Read every value below as a machine-learned estimate of what the stated method would give, not as a calculation or measurement. Some random noise has been added.

At the ML-estimated HSE06 level, the pairing energy for neutral defects (positive means attraction) for a substitutional Mo dopant next to a substitutional Ni dopant (MoSi–NiSi) in Si is 0.40 eV.
When the Mn(La)-C(i) associate in A-lanthanum(III) oxide is treated with ML-estimated HSE06, the binding energy Eb (neutral pair from neutral constituents, energy released on pairing) is 2.89 eV.
According to ML-estimated HSE06, the binding energy (positive if they attract) (between neutral defects) for a defect pair of silver at an interstitial site and an oxygen monovacancy in HZO (Pc, ordered alloy) equals about 2.4 eV.
The ML-estimated HSE06 prediction for the binding energy (isolated defects minus complex) for neutral defects of Cd on Ge's site next to Ta on Ge's site in diamond-cubic Ge (Fd-3m) is 1.1 eV.
ML-estimated r²SCAN puts the interface segregation energy (referenced to the dopant inside the semiconductor, negative if the best interface site attracts it) for ruthenium at an interstitial site at an interface site in the Ni/SiGe(110) stack (remark: an idealized interface) at -2.1 eV.
In the case of carbon incorporated on the oxygen sublattice adjacent to carbon incorporated on the oxygen sublattice in θ-Al2O3, the binding energy (positive if they attract) (between neutral defects) from ML-estimated HSE06 is 1.5 eV.
Note that the ML-estimated r²SCAN best-site segregation energy (interface minus semiconductor interior) for tellurium at a site normally held by Ge at the buried interface of Ru (hcp)-covered Ge(110) (remark: an idealized interface) is about -2.61 eV.
The interstitial-to-cluster binding energy obtained with ML-estimated HSE06 for one boron atom in an interstitial position attached to the P3V complex in α-Ge (remark: all defects neutral) is 3.96 eV.
Property: E_bind (neutral pair from neutral constituents, isolated defects minus complex); system: a pair made of a substitutional copper impurity at the silicon site and a substitutional tin impurity at the silicon site (Cu_Si–Sn_Si) in zinc-blende SiGe (F4̄3m, long-range-ordered alloy); ML-estimated HSE06 value: -0.2 eV.
Modelling zinc at a site normally held by Si at an interface site in the BaSi6/Si(001) stack (remark: an idealized interface) with ML-estimated r²SCAN, one finds that the interfacial dopant segregation energy is about -1.48 eV.
The association energy (neutral defects, energy cost of separating the pair) for Si on B's site next to interstitial B in h-BN (P63/mmc), according to ML-estimated HSE06, is 2.7 eV.
Our ML-estimated r²SCAN+rVV10 estimate of the work of separation (relaxed, with the impurity staying on whichever surface gives the lower energy) for Os(0001) in contact with CaF2(111) across an interface containing boron at an areal density of 12.4 nm^-2 (remark: this method failed a lab check: a work of adhesion's change between two substrates) is 0.6 J/m2.
For the impurity-modified work of separation for the interface between Cr(110) and SrF2(111) containing 0.39 ML of fluorine (remark: this method failed a lab check: a work of adhesion's change between two substrates), the ML-estimated r²SCAN+rVV10 value is about 0.5 J/m2.
